Y₂Si₂O₇ (110) on top of CaPtO₃ (110) | ML-r²SCAN+rVV10 (remark: this method failed a lab check) | interface separation energy 1.88 J/m2
CaLaScTe4 (Pnma) | ML-r²SCAN, quasi-harmonic to first order | direction-averaged linear expansion coefficient α_L(300 K) computed with the r2SCAN functional 13.2 10⁻⁶/K
F₄H₈N₂OSi₅ (No. 15), (111) slab | ML-r²SCAN+rVV10 | specific surface energy 0.16 J/m2
amorphous Al₂O₃ covered by crystalline Ta₃TiN₄, with 2 O/nm² at the interface | ML-r2SCAN meta-GGA (remark: a learned potential made the glass) | rigid work of separation 2.22 J/m2
Y (0001) deposited on TiSi₂ (111) (C49 structure) | ML-r²SCAN+rVV10 (remark: this method failed a lab check) | work of interfacial separation per unit area 3.06 J/m2
GePd₆Y (No. 123) | ML-r2SCAN meta-GGA | plasma energy 3.50 eV
amorphous Sb20Ge48Te32 | ML-r²SCAN+rVV10 (remark: a learned potential made the glass) | energy of formation 0.10 eV atom⁻¹
As₂Au₂N₁₂Sc₅Ta₁₄ (No. 136) | ML-r2SCAN meta-GGA | predicted band gap 0.00 eV
monolayer MoS2 on Ru(10-11) | ML-r²SCAN+rVV10 with HSE06 band edges (remark: this method failed a lab check) | barrier height Φ_Bn 0.84 eV
Ti3Re7Au7N16 (P-6m2) | ML-r²SCAN+rVV10 | formation enthalpy -0.44 eV atom⁻¹
Ir₅Rh₃Sc₃Zn₅ (No. 119) | ML-r2SCAN meta-GGA | plasma energy 3.43 eV
amorphous HfO₂ covered by SnSi | ML-r2SCAN meta-GGA (remark: a learned potential made the glass; this method failed a lab check) | WF_eff 3.94 eV
MnO₆TeZn (No. 102) | ML-HSE06 hybrid DFT | predicted band gap 2.50 eV
amorphous Si15Ge5Te80 | ML-r²SCAN+D3 (remark: a learned potential made the glass) | predicted bandgap without tail states 1.06 eV
RuTa₃W₂ (No. 63), (110) slab | ML-r2SCAN meta-GGA | specific surface energy 3.22 J/m2
Cr (110) deposited on K-terminated KMgF₃ (001) (cubic perovskite structure) | ML-r²SCAN+rVV10 with HSE06 band edges | barrier height Φ_Bn 4.28 eV